Learned estimates of DFT results for possibly hypothetical materials

ML-r2SCAN predicts that tetragonal Li2MgF4 (P4122, No. 91) has an ε_elec from r2SCAN of 1.93.

ML-r²SCAN+rVV10 predicts that LaPdSb3 (Cmcm) has a predicted bandgap of 0.00 eV.

ML-r²SCAN on a learned potential's paths gives fluorine vacancy migration in rhombohedral MgKF6 (R-3, No. 148) (ion charge: -1, path: the easiest) an E_mig of 0.52 eV.

ML-r²SCAN with HSE06's shift predicts that amorphous 46La2O3–36.5TiO2–17.5SiO2 (mol%) (remark: a learned potential made the glass; this method failed a lab check) has a predicted optical band gap Eg from the Tauc plot of 4.74 eV.

ML-r²SCAN with HSE06's shift gives a-B0.55Y0.45O0.571N0.619 (remark: a learned potential made the glass; this method failed a lab check) a predicted optical band gap Eg from the Tauc plot of 4.02 eV.

ML-r2SCAN gives tetragonal MgTiSc2Sb2 (I-42d, No. 122) (remark: without LO-TO splitting) a top zone-centre optical mode of 277 cm-1.

ML-r²SCAN+rVV10 predicts that a-S25Sn14Se61 (remark: a learned potential made the glass) has a gravimetric density of 3.98 g/cc.

an ML model of a learned potential gives a-Sb27As34Se39 a specific mass of 4.97 g/cc.